Learned estimates of DFT results for known or invented materials:

Compound, Space group, System, Theory, Remark, Result
Mg3W2Al18, P4/mbm, -, ML-r²SCAN, -, modulus of rigidity 56 GPa
Al-terminated AlB2(0001) with a Cu(111) overlayer, -, -, ML-r2SCAN+rVV10, this method failed a lab check, reversible work per unit area to separate the interface into two free surfaces 3.09 J m-2
SrZn4Ge2, Cmmm, (0 4 1)-oriented surface, ML-r²SCAN, -, work function Φ 3.60 eV
TlNiPu2S4, Cmcm, -, ML-r²SCAN, -, Drude plasma energy ħΩ_p 0.89 eV
ordered Sr2Mg0.4Cd0.6WO6, I222, -, ML-r²SCAN, -, average electron effective mass 2.08 m0
Th3As2P2, P-1, -, ML-r2SCAN+rVV10, -, effective hole mass 0.75 m0
Fe (elemental iron), Im-3m, Zn in dilute solid solution, ML-r²SCAN, -, dissolution energy from the elemental solute 0.32 eV
PdPtAuSn2, P4/nmm, (0 0 1)-oriented surface, ML-r²SCAN, -, surface energy γ 0.80 J m-2
Zr6MnS2, P-62m, "neutral S vacancy, S-rich", ML-r²SCAN, -, ΔEf 4.38 eV
GaNpO4, P21/c, -, "ML-r2SCAN, quasi-harmonic to first order", -, r²SCAN orientation-averaged coefficient of linear thermal expansion at 300 K 5.3 10⁻⁶/K
Ag6Ca2Ta5Sb5O30, P1, -, ML-G0W0 with spin-orbit coupling, -, predicted band gap 3.21 eV
PrHTe, P-6m2, -, ML-r²SCAN, -, effective hole mass 0.40 m0